Estimates, from a fitted model

For each compound: ML-estimated bandgap [electron-volts]; ML-estimated thermal conductivity [W/(cm K)]; ML-estimated hardness [GPa]
CeNb0.9O4Ta0.1: 3.2, 0.0239, 7.3
molybdenum tungsten selenide Mo0.96W0.04Se2: 1.5, 0.280, 3.7
ZnI1.95Cl0.05: 4.4, 0.0115, 0.59
cesium aluminum selenide Cs5AlSe4: 3.0, 0.0051, 0.75
Mn0.85Zn0.15PS3: 2.9, 0.0392, 2.2
Tb4YGaIr4O17: 0.66, 0.0260, 11
KSc2BiO5: 3.3, 0.0215, 6.0
Na5(AsO4)Se: 3.2, 0.0148, 1.9
KGaBP2HO9: 6.5, 0.0201, 5.5
TmSmS3 (Pnma): 2.2, 0.0131, 3.2
AgY(IO3)4: 3.3, 0.0101, 3.0
cesium potassium molybdenum oxide CsKMoO4: 4.6, 0.0134, 1.6
lithium terbium chloride Li3TbCl6: 6.7, 0.0104, 1.0
RbSbS4: 2.3, 0.0100, 0.80
AuCa0.1Cr0.9S2: 1.6, 0.0192, 3.0
ZnLaLiSe3: 2.3, 0.0122, 2.2
tetragonal Tl1.4Rb0.6TeBr6 (P4/mnc, no. 128): 2.2, 0.00333, 0.52
chromium strontium selenide CrSrSe4: 1.0, 0.0123, 2.0
ZnGdAgTe3: 1.1, 0.0071, 1.5
Ca2Bi0.6As1.4Se5: 1.2, 0.0067, 1.3
In1.97Cu0.03S2.95: 2.0, 0.0206, 2.5
tetragonal indium tungsten oxide In2WO6 (P4_2/mnm, no. 136): 3.4, 0.117, 8
cesium lead tin iodide CsPb0.8Sn0.2I3: 1.5, 0.00250, 0.45
Co2.73Sn0.27O4: 1.8, 0.070, 12